Rough figures, taken from calculations and perturbed at random

monoclinic HfO2, complex of Sc replacing a Hf atom and a Si_Hf substitution; approximate HSE06; charge transition level (-1/-2) below the conduction band minimum: 1 eV